Surrogate-model predictions

When a phosphorus dopant on a carbon site neighboring a carbon vacancy defect in 4H-CSi is calculated with ML-HSE06, the association energy (positive = bound) for (P_C-Vac_C)⁻ from P_C⁺ + Vac_C²⁻ is 1.9 eV.
When an arsenic dopant on an oxygen site neighboring nickel at an interstitial site in baddeleyite-type HfO₂ is calculated with ML-HSE06, the association energy (positive = bound) for (As_O-Niᵢ)³⁺ from As_O⁺ + Niᵢ²⁺ is 0.56 eV.